{"formula": "Ba3Ca4In10Ni2Ir7", "sg": "C2", "xc": "ML-r2SCAN meta-GGA", "hydrostatic bulk modulus [GPa]": 71}
{"formula": "Au3In2Ga2", "sg": "C2/m", "xc": "ML-r2SCAN meta-GGA", "least unscreened plasma energy over polarisations [eV]": 5.39}
{"formula": "Se26H36N2O2", "sg": "P-1", "xc": "ML-r²SCAN with spin–orbit coupling", "conduction spin splitting coefficient α [eV Å]": 0.0000}
{"formula": "K9Hf3NO2", "sg": "C2", "xc": "ML-r2SCAN meta-GGA", "interband ε2 (3 eV)": 2.10}